Surrogate-model predictions

At the estimated r2SCAN+rVV10 level, the interface between bismuth(0001) and tantalum(V) nitride (011) (remark: this method failed its lab check) shows a work of separation of 0.64 J/m^2.